compound, space group, case, theory, result
LiCuYF6, P42nm, -, ML-r²SCAN shifted to the HSE06 gap, optical absorption coefficient for vertical transitions at a wavelength of 589 nm 0.0 per μm
Sr5Nd8Mn4Se21, "I4/m, No. 87", calculated at 300 K, ML-r²SCAN+U, κ_lat (grain size 100 nm) 0.69 W m⁻¹ K⁻¹